Estimates from a network trained on simulations:

crystal  space group  functional  result
tetragonal AgCuBeGeS4  #82  ML-r²SCAN  ε∞ 7.2
orthorhombic K3SeI  #62  ML-r²SCAN  high-frequency dielectric constant ε∞ (r2SCAN) 3.0
triclinic RbMg4(PO4)3  #1  ML-r²SCAN  ε∞ 2.4
K2NaAgF6  C2/m  ML-r²SCAN+U and HSE06  ε∞ 2.3
LiCu2PSe4  I-42m  ML-r²SCAN  high-frequency dielectric constant ε∞ (r2SCAN) 9
tetragonal Nb2O5  #82  ML-r²SCAN  high-frequency dielectric constant ε∞ (r2SCAN) 5.4
monoclinic CsCrO3Cl  #14  ML-r²SCAN  ε∞ 2.6
monoclinic CuZn(SeO4)2  #14  ML-HSE06  ε∞ 3.2
NiAl2O4  Ima2  ML-HSE06  ε∞ 3.3
orthorhombic Sr2CaSe3  #71  ML-HSE06  ε∞ 4.8
trigonal Ca3In6Ga3N11  #143  ML-r²SCAN  high-frequency dielectric constant ε∞ (r2SCAN) 6.9
triclinic YSc3Ta4Pt4O24  #2  ML-HSE06  ε∞ 5.3